To the reader: each result here is what a machine-learned model estimates the named functional would give, not a calculation or measurement. Some random noise has been added.

Entry for a defect pair in 4H-SiC with one N atom in an interstitial position next to one Sc atom in place of a host Si atom: ML-estimated HSE06 complex binding energy (sum of the two neutral formation energies minus that of the neutral pair) = 1.15 eV.
We report the ML-estimated HSE06 association energy (energy released on pairing, with all species neutral) for a defect pair in Al2O3 (C2/m) with Sc at an interstitial site next to the Mn_Al substitutional defect as 3.1 eV.
At the ML-estimated HSE06 level, the pairing energy (isolated neutral defects minus neutral pair, positive if bound) for the defect formed when a vacancy on the O sublattice captures an interstitial Pd atom in BeO is 7.0 eV.
For the association energy (energy released on pairing, with all species neutral) of Sc2O3 (Ia-3) containing one S atom in place of a host O atom and one vanadium atom in place of a host Sc atom as nearest neighbours, ML-estimated HSE06 yields 0.3 eV.
ML-estimated HSE06 puts the defect binding energy (pair and separate parts all uncharged, positive means bound) for the first-neighbour pair formed by the V_Al defect and an interstitial Hf atom in AlAs at 5.2 eV.
Result for a single O vacancy and S occupying one O site in adjacent positions in the hafnon, HfSiO4 lattice, ML-estimated HSE06 level, pair dissociation energy (energy needed to split the neutral pair into isolated neutral defects): 0.8 eV.
The ML-estimated HSE06 result for the pair dissociation energy (energy needed to split the neutral pair into isolated neutral defects) of the In_Hf substitutional defect paired with the Pt_Hf substitutional defect at nearest-neighbour distance in HfZrO4 (Pc) is about 0.83 eV.
For La on a host lattice site paired with an extra O atom between lattice sites at nearest-neighbour distance in diamond, the binding energy (cost of moving the two defects far apart, all species neutral) expected from ML-estimated HSE06 is about 2.5 eV.
